Values estimated by a neural network for materials that may not exist.

Hf5Ge3 on top of GaN(0001) was studied in ML-r²SCAN with HSE06 band edges (remark: this method failed a lab check), where its n-type barrier height equals 0.4 eV.